Approximate values: calculated results with some random noise added.

The approximate r²SCAN number for the segregation energy at the deepest site of As in W at 550 K is -2.2 eV.
If you need the segregation energy at the deepest site for Ni in Mo at 550 K, approximate r²SCAN gives -1.79 eV.
According to approximate r²SCAN, the segregation energy at the deepest site for Zn in Ir at 900 K equals about -0.41 eV.
Approximate r²SCAN puts the segregation energy at the deepest site for Te-doped Ta at 600 K at about -0.9 eV.
Q: What is the approximate r²SCAN segregation energy at the deepest site for Re in Cu at 650 K? A: -0.4 eV.
Checked the approximate r²SCAN segregation energy at the deepest site for Pb-doped Mo at 650 K and got about -1.67 eV.
Next is Ga in Ir at 400 K, where approximate r²SCAN puts the segregation energy at the deepest site at -0.44 eV.
Question: For P in Mo at 600 K, what is the segregation energy at the deepest site in approximate r²SCAN? Answer: about -2.47 eV.
